This document contains no calculations or measurements, only machine-learned estimates of what each named method would give. Some random noise has been added.

With the ML-estimated HSE06 functional, the pair binding strength (energy by which the neutral pair lies below its separate neutral constituents) for As at a site normally held by N in the first coordination shell of H on the N sublattice in cubic BN works out to about 1.4 eV.
In this work, the interstitial binding energy (relative to the existing neutral cluster and a distant neutral interstitial, positive if bound) for the P4V cluster in silicon after capturing one W atom in an interstitial position at the ML-estimated HSE06 level is 2.00 eV.
The ML-estimated r2SCAN prediction for the relaxed film-substrate work of separation of Cd(0001)/Al-ended AlB2(0001) (aluminium diboride structure) with 5.5 B atoms per square nanometre between film and substrate (remark: not checked against measurements) is about 0.3 J/m².
In this work, the work of adhesion (energy per area to part the interface into relaxed surfaces, leaving the impurity where the energy is lower) for the Pd(111)/ZrO2(101) (tetragonal zirconia structure) junction incorporating 13.2 C atoms per square nanometre (remark: this method failed a lab check: a work of adhesion's change between two substrates) at the ML-estimated r2SCAN+rVV10 level is 0.5 J/m².
Method: ML-estimated r2SCAN+rVV10; property: work of separation (relaxed, with the impurity staying on whichever surface gives the lower energy); structure: W(110) in contact with C-ended ζ-Fe2N-type W2C(110) across an interface containing 3.8 atoms of Mg per square nanometre (remark: this method has passed no lab check, and failed one on pairs that react); value: 3.13 J/m2.
The predicted segregation energy (final minus initial energy as the dopant leaves the semiconductor interior for the best interface site) for Fe at an interstitial site at the Ni2Si/Ge(111) interface (remark: an idealized interface), using ML-estimated r2SCAN, is about -3.0 eV.
Going by ML-estimated r2SCAN, the segregation energy (best interface site versus semiconductor bulk, negative values favour pile-up) for a substitutional Mg atom where Y meets Ge(001) (remark: an idealized interface) should be -1.5 eV.
According to ML-estimated r2SCAN+rVV10, the relaxed separation energy per unit area for FeSi-type CoSi(110) coated with CuZn(110), with an amount of F equivalent to 0.50 ML at the boundary (remark: this method has passed no lab check, and failed one on pairs that react) equals about 0.5 J/m².
